Estimated by a model fitted to DFT

rhombohedral PtCoO2(0001)/hexagonal Ti(10-10) interface; ML-estimated r2SCAN+rVV10; ideal work of separation (W_sep): 7.7 J m⁻²
rhombohedral Ni3Se2(10-11)/hexagonal SrIn2P2(0001) interface; ML-estimated r2SCAN+rVV10 (remark: this method failed a lab check: work of separation); ideal work of separation (W_sep): 1.3 J m⁻²
Sb(0001) bonded to SrSnO3(001) (orthorhombic perovskite structure); ML-estimated r2SCAN+rVV10 (remark: this method failed a lab check: a work of adhesion's change between two substrates); separation work: 0.6 J m⁻²
cubic LaH2(111)/orthorhombic ZrTe5(010) interface; ML-estimated r2SCAN+rVV10; ideal work of separation (W_sep): 1.5 J m⁻²